{"formula": "FeHgGePbS4", "sg": "No. 13", "case": "calculated at 300 K", "xc": "ML-r2SCAN+rVV10", "κL (isotopically pure) [W/(m·K)]": 0.5}
{"formula": "Ga2P3N7", "sg": "No. 113", "case": "temperature: 300", "xc": "ML-DFT-r2SCAN", "isotopically pure average lattice thermal conductivity at room temperature (r2SCAN, BTE) [W/(m·K)]": 12}
{"formula": "Zn2OS", "sg": "No. 43", "case": "temperature: 300", "xc": "ML-DFT-r2SCAN", "isotopically pure average lattice thermal conductivity at room temperature (r2SCAN, BTE) [W/(m·K)]": 12}
{"formula": "KAgLi2Mg2Si2S8", "sg": "No. 81", "case": "temperature: 300", "xc": "ML-r2SCAN+rVV10", "isotopically pure average lattice thermal conductivity at room temperature (r2SCAN, BTE) [W/(m·K)]": 1.0}